Estimates, from a fitted model

For each compound: ML-estimated Debye temperature θ_D [K]; ML-estimated bulk modulus K [GPa]; ML-estimated energy of formation [eV/atom]; ML-estimated highest zone-center phonon frequency [wavenumbers]; ML-estimated volume per atom [Å³]
SrAsBr 226 36.6 -1.63 215 28.4
SrSiPt3 234 137 -0.90 351 18.15
Al<sub>2</sub>S<sub>2.03</sub>Se<sub>0.97</sub> (R-3c) 336 43.1 -1.29 485 22.0
SiZr<sub>3</sub> 312 115 -0.63 330 20.3
FeTbGe 308 97 -0.60 249 18.62
Be<sub>13</sub>Zr 993 125 -0.20 867 9.03
SmMn<sub>2</sub>Si<sub>1.49</sub>Ge<sub>0.51</sub> 417 104 -0.61 385 16.79
H1.99Cl0.01 119 0.75 0.03 4106 13.88